| formula | space group | theory | ΔE to next CB [eV] |
|---|---|---|---|
| K3Ti2NH3OF15 | P1 | ML-r²SCAN | 0.06 |
| RbH₂PO₃ | No. 14 | ML-r²SCAN | 0.00 |